Machine-learning estimates, not calculations

crystal & symmetry & system & functional & result \\
\hline
zinc-blende GaSb & - & Au interstitial carrying total charge +1 & ML-predicted HSE06 & migration barrier 0.34 eV \\
2H-WSe2 & P63/mmc & Lu in place of one W atom paired with a P atom occupying a Se site & estimated HSE06 & stabilization energy of the pair in Lu_W(-2) + P_Se(-1) → Lu_W–P_Se(-3) -0.94 eV \\